1. Cs3Cd2F7 in P-42_1m, no. 113: ML-r2SCAN shifted to the HSE06 gap + spin-orbit coupling photon energy at which the direct absorption coefficient reaches 10 μm⁻¹ 7.00 eV